Calculated results with some random noise added

Task: estimate the approximate HSE06 result for C on O's site next to Ti on Hf's site in HfO2 (Pca21).
Answer: binding energy for neutral pair from neutral constituents (positive if bound) 0.74 eV